Predictions of a model fitted to DFT (not calculations):

We ran ML-r²SCAN on NbSi2Mg (space group P4/mmm) and found that its estimated energy band gap is 0.00 eV.
We ran ML-r²SCAN on Ni3CSe3 (space group P21/m) and found that its estimated energy band gap is 0.00 eV.
When Ti8O13 (space group C2/m) is calculated with ML-r²SCAN, the estimated energy band gap is 0.00 eV.
We ran ML-r²SCAN on cesium barium fluoride (Cs$_{6}$BaF$_{8}$) (space group P3m1) and found that its estimated energy band gap is 5.92 eV.